Rough figures, taken from calculations and perturbed at random.

The binding energy of the complex (energy cost of separating the pair) for (V_O-Hᵢ)••• from V_O•• + Hᵢ• for a complex of an O-site vacancy and interstitial H (V_O–Hᵢ) in quartz-type GeO₂ (remark: v_O–H_i(+3) may not be converged), according to approximate DFT (r2SCAN), is about -0.6 eV.
The approximate hybrid DFT (HSE06) binding energy of the complex (energy cost of separating the pair) for (V_B-Hᵢ)× from V_B× + Hᵢ× for a complex of a B-site vacancy and interstitial H (V_B–Hᵢ) in cubic BAs (F4̄3m) is 2.8 eV.
Evaluating the binding energy of the complex (energy cost of separating the pair) for (Be_Al-Te_As)× from Be_Al′ + Te_As• for a complex of Be on the Al site and Te on the As site (BeAl–TeAs) in zinc-blende AlAs with approximate hybrid DFT (HSE06) gives 0.65 eV.
Method: approximate hybrid DFT (HSE06); property: binding energy of the complex (energy cost of separating the pair) for Fermi level at the conduction band minimum; structure: a complex of S on the O site and S on the O site (SO–SO) in monoclinic HfO₂ (remark: a level of S_O–S_O may be missing); value: 0.87 eV.
With approximate PBE0, the binding energy of the complex (energy cost of separating the pair) for (Oᵢ-Oᵢ)′′ from Oᵢ′′ + Oᵢ× for a complex of an O interstitial and an O interstitial (Oᵢ–Oᵢ) in InGaZnO₄ (P2/m, alloy in an ordered configuration) is about 0.5 eV.
